Surrogate-model predictions for known or invented materials (not simulated directly)

| Compound | Space group | Theory | Resistivity × MFP, worst axis [×10⁻¹⁶ Ω m²] |
|---|---|---|---|
| Sc₂NiRh | P4/mmm | ML-r2SCAN meta-GGA | 11 |